Output of a DFT surrogate for real and hypothetical materials (not simulated directly):

When BaSc2ZnO5 (space group I4/mcm) is calculated with ML-HSE06, the ε(0) is 24.7.
When rhombohedral Ba₃P₂O₆ (space group R-3m) is calculated with ML-r2SCAN, the ε(0) is 14.0.
When orthorhombic Pt₃₁AuS₃₂ (space group Immm) is calculated with ML-r2SCAN, the ε(0) is 15.1.
We ran ML-r2SCAN on LaTbO3 (space group P42/mnm) and found that its ε(0) is 23.7.